These notes report only estimates from a machine-learned model of what the named methods would give, not calculations or measurements. Some random noise has been added.

Within estimated HSE06, the pair binding strength (energy by which the neutral pair lies below its separate neutral constituents) for germanium containing the N_i defect and Ni at an interstitial site as nearest neighbours comes to 1.84 eV.
Entry for a layer of Tl(0001) on a substrate of MgB2(10-11) (aluminium diboride structure) with 3.7 atoms of H per square nanometre sandwiched between them (remark: this method has passed no lab check, and failed one on pairs that react): estimated r2SCAN+rVV10 work of separation after relaxation = 1.08 J/m².
For a system consisting of a complex of one Hf atom in place of a host Ge atom and the Ba_Ge substitutional defect at nearest-neighbour separation in SiGe (remark: all defects neutral), the estimated HSE06 pair binding energy is 0.94 eV.
For a system consisting of Ge with the H_Ge substitutional defect sitting right next to a single Ni atom replacing Ge, the estimated HSE06 neutral-pair binding energy is 1.0 eV.
For the defect in silicon made by adding the Al interstitial to a vacant site bordered by two P in substitutional positions, estimated HSE06 gives the trap binding energy (last interstitial only, all species neutral, positive if trapped) as 5.38 eV.
Within the estimated HSE06 approximation, the binding energy (separated minus paired, all defects neutral) for an interstitial Al atom adjacent to an extra Na atom between lattice sites in Ge takes the value about 1.0 eV.
